Surrogate-model predictions

Compound & Functional & Remark & Work of separation [J/m²] \\
\hline
Im-3m Nb(111) on P6/mmm TaB2(0001) & ML-predicted r²SCAN+rVV10 & - & 5.62 \\
Fm-3m ZrN(100) deposited on Fm-3m YSe(100) & ML-predicted r²SCAN+rVV10 & - & 0.89 \\
P4_2/nmc HfO2(001) deposited on P6_3mc CdSe(10-10) & ML-predicted r²SCAN+rVV10 & - & 0.81 \\
P4/mbm Mo3B2(100) deposited on P-6m2 NbN(10-11) & ML-predicted r²SCAN+rVV10 & - & 4.29 \\
C2/m NbSb2(10-1) on P63/mmc Os(0001) & ML-predicted r²SCAN+rVV10 & - & 2.6 \\
Pm-3m VIr3(111) deposited on P4/nmm SrTiN2(001) & ML-predicted r²SCAN+rVV10 & this method failed a lab check: work of separation & 1.24 \\
Pnnm Zr2Se(110) deposited on Pnma Pt3Ge2(100) & ML-predicted r²SCAN+rVV10 & - & 3.92 \\
Fm-3m VN(100) deposited on P6_3/mmc ZrNi3(10-10) & ML-predicted r²SCAN+rVV10 & - & 2.73 \\
Im-3m Li(100) deposited on Fm-3m CdO(100) & ML-predicted r²SCAN+rVV10 & this method failed a lab check: work of separation & 1.8 \\
Pnnm CuSe2(010) deposited on Pbcm TlF(100) & ML-predicted r²SCAN+rVV10 & this method failed a lab check: work of separation & 0.27 \\
Pmn2_1 AgCd2GaS4(100) deposited on Pnnm CaBr2(010) & ML-predicted r²SCAN+rVV10 & - & 0.43 \\
I4/mmm In(001) deposited on Cmmm Nb5B6(010) & ML-predicted r²SCAN+rVV10 & - & 3.44 \\
P6_3/mmc Hf3Al3C5(0001) deposited on P-4m2 AlInP2(100) [zincblende (110)] & ML-predicted r²SCAN+rVV10 & this method failed a lab check: work of separation & 2.17 \\
Fm-3m Na2S(111) deposited on F-43m AlP(111)B & ML-predicted r²SCAN+rVV10 & - & 0.36 \\
Pm-3m HoRh(110) on F-43m InSb(100) & ML-predicted r²SCAN+rVV10 & this method failed a lab check: work of separation & 1.94 \\
Pm-3m Sc3InN(111) deposited on Fm-3m Na2S(111) & ML-predicted r²SCAN+rVV10 & this method failed a lab check: work of separation & 0.83 \\
Fd-3m TiW(100) [bcc (100)] on P63/mmc Re(10-10) & ML-predicted r²SCAN+rVV10 & - & 4.99 \\
P6/mmm YB2(11-20) deposited on I-42m Zr3GeO8(101) & ML-predicted r²SCAN+rVV10 & this method failed a lab check: work of separation & 2.79 \\
P-3m1 SrMg2As2(0001) on R-3m KTbS2(10-11) & ML-predicted r²SCAN+rVV10 & - & 0.56 \\
R3m MoS2(0001) deposited on P3_221 CaIr2P2(0001) & ML-predicted r²SCAN+rVV10 & - & 0.77 \\
P4/mmm NbIr(101) on Im-3m Na(110) & ML-predicted r²SCAN+rVV10 & - & 1.41 \\
P-42_1m BaS3(100) deposited on Fm-3m MgSe(100) & ML-predicted r²SCAN+rVV10 & - & 0.38 \\
Fm-3m Rh(110) deposited on R-3m RbDyO2(10-14) & ML-predicted r²SCAN+rVV10 & this method failed a lab check: work of separation & 1.56 \\
Au(111) on CaWO4(001) (scheelite structure) & ML-predicted r²SCAN+rVV10 & this method failed a lab check: a work of adhesion's change between two substrates & 0.43 \\
Fm-3m Co2FeAl(111) deposited on R-3m CuInO2(01-12) & ML-predicted r²SCAN+rVV10 & this method failed a lab check: work of separation & 1.95 \\
Pm-3m TiIr3(100) on I41/amd Sn(110) & ML-predicted r²SCAN+rVV10 & - & 3.39 \\
Pm-3m TiTc(110) deposited on Pnma Sb2S3(101) & ML-predicted r²SCAN+rVV10 & this method failed a lab check: work of separation & 2.8 \\
I4/mcm W5Si3(100) on I41/amd LuVO4(110) & ML-predicted r²SCAN+rVV10 & this method failed a lab check: work of separation & 1.26 \\
I4_1/amd Sn(100) deposited on Cmcm SrSn(001) & ML-predicted r²SCAN+rVV10 & - & 1.05 \\
Cmcm CrB(111) deposited on I4_1/amd Sn(100) & ML-predicted r²SCAN+rVV10 & - & 1.9 \\
anti-anatase-type Mo2N(101)/V(110) interface & ML-predicted r²SCAN+rVV10 & this method has passed no lab check, and failed one on pairs that react & 5.71 \\
Fm-3m KCl(100) on Fm-3m SrTe(100) & ML-predicted r²SCAN+rVV10 & - & 0.25 \\